The numbers that follow are not calculations or measurements: all are machine-learned estimates of what the specified method would give. Some random noise has been added.

Surrogate HSE predicts the pairing energy (neutral pair from neutral constituents, positive if bound) for the C–Pd complex (C_N–Pd_Si) in beta-Si3N4 to be 2.06 eV.
For the binding energy (positive if they attract) (between neutral defects) for a defect pair of a B substitutional on Al and interstitial Zr in alpha-alumina, the surrogate HSE value is 5.0 eV.
Surrogate HSE puts the association energy for neutral defects (positive = bound) for the Cu–Sr complex (Cu(Zn)–Sr(Zn)) in OZn at about 0.6 eV.
For the As_O–Sc_In pair in bixbyite In2O3 (Ia-3, #206), we find the surrogate HSE association energy for neutral defects (positive means attraction) to be about -0.2 eV.
Note on $\mathrm{Ge_{La}}$-$\mathrm{Pd_{i}}$ in hexagonal lanthanum oxide (#164): binding energy (positive if they attract) (between neutral defects) with surrogate HSE is about 2.0 eV.
